Estimates from a network trained on simulations (not simulated directly)

According to ML-r2SCAN+rVV10, Zn2AgAs4RuCl10 (C2) (remark: without LO-TO splitting) has a highest zone-center phonon frequency of 387 cm-1. At the ML-DFT-r2SCAN level, Ba2Cu(NbO4)2 (C2/m) (at 300 K) shows an isotopically pure lattice thermal conductivity of 3.3 W/(m K). According to ML-DFT-r2SCAN, the (001) surface of LaTa2Co4 (I4/mmm) has a surface energy of 1.20 J/m2. According to ML-r2SCAN+rVV10, Imm2 Cu2SnTe3(101) on top of Fm-3m ZrO2(110) (remark: this method failed a lab check) has a work of separation of 0.78 J/m². According to ML-RPBE, the Sr4Si5Sb4Rh5 (010) surface (Imm2, No. 44) has an adsorption energy of N by RPBE of 0.08 eV. According to ML-r2SCAN+rVV10, the Sr(111)/CaWO4(112) (scheelite type) interface (remark: this method failed a lab check) has a work of separation of 1.10 J/m². At the ML-DFT-HSE06 level, C13H10ClN3 (P21, No. 4) shows a predicted band gap of 3.60 eV. According to ML-DFT-r2SCAN, the Te–Cr exchange defect in CrTe (R-3m, No. 166) (charge: 0) has an energy to exchange two nearby atoms of 4.01 eV. According to ML-r2SCAN+rVV10, the GeTe2 (100) surface (Fdd2, No. 43) (from the bulk band edges) has an ionization energy of 5.29 eV. According to ML-r2SCAN+U, Fe3Mn(PO4)6 (Pm, No. 6) has a shear modulus of 37.1 GPa. At the ML-DFT-r2SCAN level, Rb2LaBr5 (Pnma, No. 62) shows a mean lattice thermal conductivity with one isotope of each element at 300 K by the Boltzmann equation in r2SCAN of 0.41 W/(m K). At the ML-DFT-r2SCAN level, Ce2ThS5 (Pnma, No. 62) shows a predicted band gap of 0.45 eV. At the ML-DFT-r2SCAN level, YPd2GeSi (I4mm, No. 107) shows a phonon-limited resistivity at 300 K of 17.3 μΩ cm. At the ML-r2SCAN+rVV10 level, NaGa2 (C2/m, No. 12) shows a plasma frequency of 4.02 eV. According to ML-r2SCAN+rVV10, quasi-harmonic to first order, K3P (Fm-3m, No. 225) has a mean linear thermal expansion at 300 K by r2SCAN of 37.5 10⁻⁶/K. According to ML-r2SCAN with HSE06 band edges, a nitrogen substitutional on oxygen (NO) in Ca6SnO8 (Fm-3m, No. 225) (remark: further charges may be stable) has a transition level above valence band (+1/0) of 1.32 eV. At the ML-DFT-HSE06 level, the Sc2(SiN2)3 (10-11) surface (R-3c, No. 167) (from the bulk band edges) shows an ionization energy of 6.29 eV. At the ML-r2SCAN+rVV10 with HSE06 band edges level, monolayer PbI2 on a 1T-TaSe2 electrode (remark: this method failed a lab check) shows an electron barrier of 0.73 eV. According to ML-DFT-r2SCAN, gallium dissolved at low concentration in Sn (Fd-3m, No. 227) has a heat of solution from its element of 0.20 eV. According to ML-DFT-r2SCAN, YTi4N6 (C2, No. 5) has a bulk modulus of 211 GPa. According to ML-DFT-r2SCAN, AlN(10-10) with an InBi overlayer has an interface energy of 2.06 J/m². At the ML-r2SCAN with HSE06 band edges level, Si(110) with an ErS overlayer (remark: this method failed a lab check; 4f levels left out) shows an electron barrier of 0.74 eV. According to ML-DFT-r2SCAN, the Ti2Ge (112) surface (I4/mcm, No. 140) has a surface energy of 2.02 J/m2. According to ML-DFT-r2SCAN, the (210) surface of Cs2KAlCl6 (Fm-3m) has an ionization energy of 6.38 eV.